Within ML-DFT-HSE06, monoclinic C3H5NaN4O3S (No. 14) is found to have an estimated band gap of 5.85 eV. Ba3TiO5 (P3121) was studied in ML-DFT-HSE06, where its estimated band gap equals 4.55 eV. Within ML-DFT-HSE06, triclinic Y16H15CuO4 (No. 2) is found to have an estimated band gap of 0.00 eV. tetragonal LaPbKCl6 (No. 102) was studied in ML-DFT-HSE06, where its estimated band gap equals 5.43 eV. Within ML-DFT-HSE06, Mg4SnO5 (I4) is found to have an estimated band gap of 2.52 eV. Within ML-DFT-HSE06, Mn2GeO6 (P42/mnm) is found to have an estimated band gap of 2.13 eV. orthorhombic Bi3TeO7 (No. 20) was studied in ML-DFT-HSE06, where its estimated band gap equals 0.00 eV. Within ML-DFT-HSE06, orthorhombic RhSeCl (No. 64) is found to have an estimated band gap of 1.65 eV.